Estimated by a model fitted to DFT

Al2O3 (R-3c), Mn_int in charge state 0, corundum | surrogate HSE06 | rate-limiting migration barrier: 2.36 eV